Machine-learning estimates, not calculations

ferroelectric orthorhombic HfO2, Ti_Hf-Be_i complex | ML-HSE06 (remark: shallow levels aren't counted) | transition level below conduction band (+3/+2): 5.76 eV
4H-SiC, single H interstitial directly beside Co at an interstitial site | ML-predicted HSE06 (remark: shallow levels aren't counted) | transition level below conduction band (+2/+1): 2.03 eV